Values estimated by a neural network for materials that may not exist.

Calculations on amorphous B<sub>6</sub>Co<sub>84</sub>Fe<sub>10</sub> alloy with ML-r²SCAN (remark: a learned potential made the glass; the modulus is about 15% above a fully relaxed glass's) yield an elastic modulus of 157 GPa. With ML-r²SCAN, we obtain for a neutral Ba vacancy in Ba4Ir (space group I41/amd) (Ba-rich) a defect formation enthalpy ΔH<sub>f</sub> of 1.41 eV. Calculations on a (110)-oriented surface of Hf<sub>2</sub>ZnGe<sub>4</sub> (space group #63) with ML-r²SCAN yield a vacuum work function of 4.36 eV. Calculations on a (101)-oriented surface of kesterite Ag<sub>2</sub>ZnSiS<sub>4</sub> with ML-r²SCAN yield a γ<sub>surf</sub> of 0.40 J/m2. Calculations on P4/nmm PrOCl(001) on Pnma SrCaSn(001) with ML-r2SCAN+rVV10 with HSE06 band edges (remark: 4f levels left out) yield a barrier height for holes going from PrOCl to SrCaSn of -5.00 eV. With ML-DD-RSH-CAM, we obtain for the Ni<sub>Zn</sub> defect in ZnCN<sub>2</sub> (space group #122) (remark: further charges may be stable) a transition level ε(+1/0) measured from the VBM of 1.50 eV. With ML-r²SCAN, we obtain for AlY<sub>2</sub>Mg<sub>3</sub>Ir<sub>2</sub>In (space group #38) a Drude plasma energy ħΩ_p of 3.55 eV. Calculations on BaEuAg<sub>2</sub>Se<sub>2</sub>F<sub>2</sub> (space group #99) with ML-HSE yield a predicted bandgap of 1.55 eV. Calculations on amorphous Co44Si37N19 oxide with ML-r2SCAN+rVV10 (remark: a learned potential made the glass) yield a density (d) of 3.44 g cm⁻³. With ML-r2SCAN+rVV10, we obtain for CsLaZnTe3 (space group Cmcm) an electron effective mass of 0.56 mₑ. Calculations on β-Al<sub>1.25</sub>In<sub>0.25</sub>Ga<sub>0.5</sub>O<sub>3</sub>/β-Al<sub>0.25</sub>In<sub>0.5</sub>Ga<sub>1.25</sub>O<sub>3</sub>, coherently strained to (001)-oriented β-Ga<sub>2</sub>O<sub>3</sub> with an ML model of a dielectric-dependent hybrid + SOC (remark: this method failed a lab check) yield a barrier height for electrons going from β-Al<sub>1.25</sub>In<sub>0.25</sub>Ga<sub>0.5</sub>O<sub>3</sub> to β-Al<sub>0.25</sub>In<sub>0.5</sub>Ga<sub>1.25</sub>O<sub>3</sub> of -0.85 eV. Calculations on β-Ga<sub>2</sub>O<sub>3</sub>/β-Al<sub>0.5</sub>In<sub>0.5</sub>GaO<sub>3</sub>, coherently strained to (010)-oriented β-La<sub>2</sub>O<sub>3</sub> with an ML model of a dielectric-dependent hybrid + SOC (remark: this method failed a lab check) yield a barrier height for holes going from β-Ga<sub>2</sub>O<sub>3</sub> to β-Al<sub>0.5</sub>In<sub>0.5</sub>GaO<sub>3</sub> of -0.11 eV. With ML-r²SCAN, we obtain for amorphous Te91Ta9 oxynitride with 50% N (remark: a learned potential made the glass) a static k value of 23.8. Calculations on CuCo<sub>6</sub>In<sub>5</sub> (space group #65) with ML-r2SCAN, quasi-harmonic to first order yield a r2SCAN-calculated average linear thermal expansivity at T = 300 K of 14.8 10⁻⁶/K. Calculations on aluminium trichloride (AlCl3) (space group P63/m) with ML-r2SCAN and r2SCAN+rVV10 yield a static dielectric constant ε<sub>0</sub> of 4.69. With an ML model of a dielectric-dependent hybrid + SOC, we obtain for PbTi0.25Ge0.75O3/CaHfO3 on SrSnO3(001) (remark: this method failed a lab check) a barrier height for holes going from PbTi<sub>0.25</sub>Ge<sub>0.75</sub>O<sub>3</sub> to CaHfO<sub>3</sub> of 1.19 eV.